Machine-learning estimates for known or invented materials (not first-principles results):

When the NbMoGaC (0001) surface [P$\bar{3}$m1, #164] is calculated with ML-r2SCAN meta-GGA, the energy of adsorption of CO (r²SCAN meta-GGA) is -2.36 eV. We ran ML-r2SCAN meta-GGA on the TiAu$_{3}$ (111) surface [Pm$\bar{3}$m, #221] and found that its H adsorption energy (r2SCAN) is -0.12 eV.